Approximate values: calculated results with some random noise added.

As for Sn on Ga's site next to Zn on Ga's site in InGaZnO4 (P2/m, an ordered alloy), the complex binding energy (energy cost of separating the pair) for neutral defects with approximate HSE06 comes out at 3.12 eV.
Next is face-centered cubic Pt(111)/anti-Ruddlesden-Popper Na4OI2(001) (remark: this method failed a lab check: work of separation), where approximate r2SCAN+rVV10 puts the separation work at about 0.42 J/m2.
For Te in place of As at the interface of In0.25Ga0.75As on GaAs(001) (1.56×10¹⁴ per cm²), the partition energy in In0.25Ga0.75As relative to GaAs at the approximate r²SCAN level of theory is about -0.2 eV.
With approximate PBE0, the (0/-) charge transition level above the VBM for B on Al's site next to O on N's site in wurtzite AlN (P63mc) is about 5.03 eV.
Entry for the In0.9375Al0.0625As0.5P0.5/In0.25Ga0.75As heterojunction, strained to InP (001): approximate HSE06+SOC barrier height for electrons going from In0.9375Al0.0625As0.5P0.5 to In0.25Ga0.75As = about -0.2 eV.
For reference, the approximate r²SCAN Arrhenius activation energy for diffusion for V_Cu-mediated W_Cu diffusion in fcc copper (Fm-3m) is 2.5 eV.
Density functional theory with approximate HSE06 puts the complex binding energy (energy cost of separating the pair) for neutral defects for the Al_Ga–Ca_Ga center in alpha-gallium nitride at about 0.4 eV.
Note that the approximate PBE0 (0/-) charge transition level above the VBM for the F_O–H_i center in C-type scandium oxide is about 5.43 eV.
The separation work that approximate r2SCAN+rVV10 assigns to rutile-type RuO2(101)/orthorhombic TaVO5(100) (remark: this method failed a lab check: work of separation) is 0.4 J/m2.
What does approximate HSE06 give for the (0/2-) charge transition level above the VBM of the C_N–Si_N center in β-silicon nitride (P63/m)? about 4.86 eV.
Within approximate r²SCAN, the E_seg at the most stable site for F in Ag at 850 K comes to -0.72 eV.
If approximate HSE06 is used for Sc replacing Al or Ga at the interface of AlN grown on GaN(0001) (sheet concentration of 2.85×10¹⁴ atoms/cm²), the resulting E_seg (relative to bulk AlN) is about 0.05 eV.
Q: What is the approximate HSE06 complex binding energy (energy cost of separating the pair) for neutral defects for the Ge_Ga–In_Ga center in hexagonal gallium nitride? A: 0.09 eV.
